Output of a DFT surrogate for real and hypothetical materials.

1. Na3ZnAlSi2O8 (space group P2_12_12): ML-DFT-r2SCAN F_vib(298 K) 54 meV/atom
2. SrTm2S4 (space group Pnma): ML-r2SCAN+rVV10 F_vib(298 K) -18 meV/atom
3. Pt2P (space group P-62m): ML-DFT-r2SCAN F_vib(298 K) -36 meV/atom
4. calcium ruthenium oxide Ca2Ru2O7 (space group Cm): ML-DFT-r2SCAN F_vib(298 K) 38 meV/atom
5. silver copper lead fluoride AgCu2PbF8 (space group P1): ML-DFT-r2SCAN F_vib(298 K) -10 meV/atom
6. Sr3SiC2O4 (space group Pnma): ML-DFT-r2SCAN F_vib(298 K) 38 meV/atom
7. Ag2CdSiSe3O (space group Cm): ML-DFT-r2SCAN F_vib(298 K) -34 meV/atom
8. Sm(SO3)Cl (space group Pnma): ML-DFT-r2SCAN F_vib(298 K) 25 meV/atom
9. C4H12O14N2Zn (space group P1): ML-r2SCAN+rVV10 F_vib(298 K) 160 meV/atom
10. PdCrP2S6 (space group R-3c): ML-r2SCAN+rVV10 F_vib(298 K) 11 meV/atom
11. Ti5TaCu6 intermetallic (space group C2/m): ML-DFT-r2SCAN F_vib(298 K) -16 meV/atom
12. Ga3VO6 (space group P-1): ML-r2SCAN+U F_vib(298 K) 51 meV/atom
13. magnesium phosphide MgP2 (space group R3m): ML-r2SCAN+rVV10 F_vib(298 K) 13 meV/atom
14. ZnCo3Fe8O16 (space group Cm): ML-r2SCAN+U F_vib(298 K) 43 meV/atom
15. Zr3B6C (space group P3m1): ML-DFT-r2SCAN F_vib(298 K) 79 meV/atom
16. sodium bromide NaBr (space group Fm-3m): ML-DFT-r2SCAN F_vib(298 K) -50 meV/atom
17. Mg2PO4 (space group Imma): ML-r2SCAN+U F_vib(298 K) 69 meV/atom
18. KTl3GeAs3S4 (space group P312): ML-r2SCAN+rVV10 F_vib(298 K) -52 meV/atom
19. potassium bismuth fluoride K2BiF5 (space group Pnma): ML-DFT-r2SCAN F_vib(298 K) -18 meV/atom
20. lanthanum telluride La2Te3 (space group P2_1/m): ML-r2SCAN+rVV10 F_vib(298 K) -65 meV/atom
21. CrTeS (space group F-43m): ML-DFT-r2SCAN F_vib(298 K) -23 meV/atom
22. Mn2GaSbO7 (space group Imma): ML-DFT-r2SCAN F_vib(298 K) 48 meV/atom
23. YAu intermetallic (space group Cmcm): ML-DFT-r2SCAN F_vib(298 K) -60 meV/atom
24. Rb2TeI6 (space group Fm-3m): ML-r2SCAN+rVV10 F_vib(298 K) -100 meV/atom